Surrogate-model predictions

We ran ML-estimated r2SCAN+rVV10 on P63/mmc Cd(10-10) on Fm-3m K2Te(111) (remark: this method failed a lab check: work of separation) and found that its ideal work of separation (W_sep) is 0.35 J m⁻². We ran ML-estimated r2SCAN+rVV10 on cubic MgSe₂ (100) on a NaCl-type LiH (100) substrate and found that its ideal work of separation (W_sep) is 0.38 J m⁻². When NaCl-type InTe (100) on a face-centered cubic Au (100) substrate is calculated with ML-estimated r2SCAN+rVV10, the ideal work of separation (W_sep) is 1.36 J m⁻². We ran ML-estimated r2SCAN+rVV10 on cubic Cu₃Au (100) on a cubic C (110) substrate (remark: this method failed a lab check: work of separation) and found that its ideal work of separation (W_sep) is 3.37 J m⁻². When TiSi₂ (010) (Cmcm) on a cubic Nb₃Sn (100) substrate is calculated with ML-estimated r2SCAN+rVV10, the ideal work of separation (W_sep) is 3.51 J m⁻². When Fd-3m ZrMo2(110) on R3c BiAlO3(11-20) is calculated with ML-estimated r2SCAN+rVV10 (remark: this method failed a lab check: work of separation), the ideal work of separation (W_sep) is 4.15 J m⁻². When cubic TaC (100) on an orthorhombic CsPbBr₃ (010) substrate is calculated with ML-estimated r2SCAN+rVV10 (remark: this method failed a lab check: work of separation), the ideal work of separation (W_sep) is 0.66 J m⁻². When trigonal MgO₂H₂ (0001) on a rhombohedral ScCl₃ (0001) substrate is calculated with ML-estimated r2SCAN+rVV10, the ideal work of separation (W_sep) is 0.2 J m⁻². We ran ML-estimated r2SCAN+rVV10 on Sr(111) on KCl(110) (rock salt structure) (remark: this method failed a lab check: a work of adhesion's change between two substrates) and found that its separation work is 0.37 J m⁻². We ran ML-estimated r2SCAN+rVV10 on cubic MgPd (110) on a cubic LuRh₂ (110) substrate and found that its ideal work of separation (W_sep) is 2.98 J m⁻². When C2/m CuAl(11-2) on P-6m2 LiPd(10-10) is calculated with ML-estimated r2SCAN+rVV10, the ideal work of separation (W_sep) is 3.22 J m⁻². We ran ML-estimated r2SCAN+rVV10 on Pnma PtSi(100) on Fm-3m YP(100) and found that its ideal work of separation (W_sep) is 1.59 J m⁻². When orthorhombic Cu₃Sn (001) on a bct In (110) substrate is calculated with ML-estimated r2SCAN+rVV10, the ideal work of separation (W_sep) is 1.32 J m⁻². We ran ML-estimated r2SCAN+rVV10 on trigonal Ti₃O (0001) on a cubic LaMg₂ (100) substrate and found that its ideal work of separation (W_sep) is 2.66 J m⁻². We ran ML-estimated r2SCAN+rVV10 on Fm-3m HfN(100) on I4/mcm TiSb2(110) and found that its ideal work of separation (W_sep) is 1.63 J m⁻². We ran ML-estimated r2SCAN+rVV10 on the Ca (001)–ThO₂ (111) interface (remark: this method failed a lab check: a work of adhesion's change between two substrates) and found that its separation work is 0.95 J m⁻². We ran ML-estimated r2SCAN+rVV10 on tetragonal Mo₂B (101) on a rhombohedral NaScO₂ (101̄4) substrate (remark: this method failed a lab check: work of separation) and found that its ideal work of separation (W_sep) is 1.11 J m⁻². We ran ML-estimated r2SCAN+rVV10 on P42/mnm TaO2(101) on I4/mmm HfH2(101) and found that its ideal work of separation (W_sep) is 1.97 J m⁻². We ran ML-estimated r2SCAN+rVV10 on cubic K₂PdCl₆ (110) on a cubic RbCl (100) substrate and found that its ideal work of separation (W_sep) is 0.17 J m⁻². When P63mc ZnO(10-10) on I41/a BaAu2O4(100) is calculated with ML-estimated r2SCAN+rVV10, the ideal work of separation (W_sep) is 1.68 J m⁻². When P-1 Te3SeO8(001) on P21/c La2SiO5(010) is calculated with ML-estimated r2SCAN+rVV10, the ideal work of separation (W_sep) is 0.67 J m⁻². When Pm-3m PrHg(111) on Pm-3m ZrRh3(100) is calculated with ML-estimated r2SCAN+rVV10, the ideal work of separation (W_sep) is 3.64 J m⁻². We ran ML-estimated r2SCAN+rVV10 on the Ce (111)–TiC (110) interface (remark: this method has passed no lab check, and failed one on pairs that react) and found that its separation work is 4.06 J m⁻². We ran ML-estimated r2SCAN+rVV10 on monoclinic ZrTe₃ (101̄) on a hexagonal Cd (101̄0) substrate and found that its ideal work of separation (W_sep) is 0.78 J m⁻².